About these data: all values are estimated by a machine-learned model of the named method and are neither calculated nor measured. Some random noise has been added.

Going by ML-estimated HSE, the association energy (neutral defects, positive if bound) for a nearest-neighbor Re$_{\mathrm{Si}}$–Mn$_{\mathrm{Si}}$ pair in diamond cubic elemental silicon should be 2.24 eV.
Note on a pair made of chlorine in an interstitial position and copper in an interstitial position in α-germanium: pairing energy (positive means attraction) for neutral pair from neutral constituents with ML-estimated HSE is 0.5 eV.
The ML-estimated HSE number for the binding energy (positive = bound) for neutral defects of Mo_Si-Ta_Si in Si is 3.36 eV.
Applied to titanium at a substitutional site complexed with interstitial ruthenium in silicon, ML-estimated HSE gives the binding energy (positive if they attract) (between neutral defects) as 1.31 eV.
The predicted pairing energy (neutral defects, isolated defects minus complex) for a Ni interstitial adjacent to a S interstitial (Ni_i–S_i) in Ge, using ML-estimated HSE, is 0.92 eV.
Evaluating the Eb for neutral defects (positive means attraction) for Va_{Ge}-Al_{Ge} in zinc-blende SiGe (alloy with ordered site occupancy) with ML-estimated HSE gives 1.6 eV.
For the pair binding energy (energy cost of separating the pair) for neutral defects of Ni on Ge's site next to interstitial O in zinc-blende SiGe (F-43m, an ordered alloy), ML-estimated HSE yields about 0.1 eV.
ML-estimated HSE puts the association energy (neutral defects, > 0 is attractive) for a complex of a copper substitutional and interstitial zinc in α-Ge at 2.4 eV.
The interstitial detachment energy (cost of moving the added interstitial far from the cluster, all species neutral) that ML-estimated HSE assigns to a single Se2V defect in diamond-cubic germanium with lithium at an interstitial site attached is 1.93 eV.
This section concerns the vanadium interstitial bound to a vacancy with one Se on neighbouring lattice sites in diamond cubic Si (Fd-3m), whose interstitial detachment energy (cost of moving the added interstitial far from the cluster, all species neutral) in ML-estimated HSE is 2.8 eV.
Based on ML-estimated HSE, the E_b (neutral defects, energy released on pairing) for the (Al_Si–Al_Si) defect complex in diamond cubic silicon is estimated at about 0.1 eV.
The ML-estimated HSE value of the E$_{b}$ (neutral pair from neutral constituents, energy cost of separating the pair) for the Be–Pt complex (BeSi–PtSi) in diamond cubic elemental silicon is about 0.31 eV.
